Surrogate-model predictions

The Zr-on-Si substitution with Sn on the Si sublattice as its nearest neighbour in beta-Si3N4 (space group P63/m) was studied in estimated HSE06, where its neutral-state association energy equals -0.09 eV. Within estimated HSE06, the Mg_Si-F_i complex in silicon is found to have a binding energy (positive if they attract) (Mg_Si(0) + F_i(+1) → Mg_Si–F_i(+1)) of 1.64 eV.